C12H10Cl2N6O8 [P-1] was studied in ML-r²SCAN+rVV10 shifted to the HSE06 gap, where its direct optical absorption onset E_onset at 10 μm⁻¹ equals 3.54 eV.
Within ML-r²SCAN+rVV10 shifted to the HSE06 gap, Ba9Sr3CaCd3Te16 [P2/m] is found to have a direct optical absorption onset E_onset at 10 μm⁻¹ of 3.01 eV.
AsN3 [Cm] was studied in ML-r²SCAN+rVV10 shifted to the HSE06 gap, where its direct optical absorption onset E_onset at 10 μm⁻¹ equals 3.99 eV.
Within ML-r²SCAN shifted to the HSE06 gap, Ni3TeO6 [P-1] is found to have a direct optical absorption onset E_onset at 10 μm⁻¹ of 4.53 eV.
Within ML-r²SCAN+rVV10 shifted to the HSE06 gap, KNa2YCl6 [R3] is found to have a direct optical absorption onset E_onset at 10 μm⁻¹ of 6.88 eV.
Within ML-r²SCAN shifted to the HSE06 gap, FrRb4K3F8 [R-3m] is found to have a direct optical absorption onset E_onset at 10 μm⁻¹ of 8.54 eV.
SrB2F8 [C2/c] was studied in ML-r²SCAN shifted to the HSE06 gap, where its direct optical absorption onset E_onset at 10 μm⁻¹ equals 10.62 eV.
Nd2SiO4(CN2) [P-1] was studied in ML-r²SCAN shifted to the HSE06 gap, where its direct optical absorption onset E_onset at 10 μm⁻¹ equals 5.79 eV.
Na2LaCeO6 [P21/c] was studied in ML-r²SCAN shifted to the HSE06 gap, where its direct optical absorption onset E_onset at 10 μm⁻¹ equals 4.00 eV.
Pb2MnCl6 [C2/m] was studied in ML-r²SCAN+U+rVV10 shifted to the HSE06 gap, where its direct optical absorption onset E_onset at 10 μm⁻¹ equals 5.09 eV.
SrCuMnF6 [C2] was studied in ML-r²SCAN+U shifted to the HSE06 gap, where its direct optical absorption onset E_onset at 10 μm⁻¹ equals 4.79 eV.
GePSe [Pnna] was studied in ML-r²SCAN+rVV10 shifted to the HSE06 gap, where its direct optical absorption onset E_onset at 10 μm⁻¹ equals 2.95 eV.